Estimated by a model fitted to DFT

compound	space group	system	functional	migration barrier [eV]
SiC	F-43m	Mg migration by the vacancy mechanism, 3C, on C's site, paired with a vacancy of C, charge +2	estimated r²SCAN	5.46